Estimates for ideal, clean interfaces

Nb$_{4}$N$_{5}$(001) [I4/m] on AlF$_{3}$(01$\bar{1}$2) [R$\bar{3}$c] by surrogate r2SCAN+rVV10 (remark: this method failed a lab check: work of separation) → ideal work of separation 0.93 J/m^2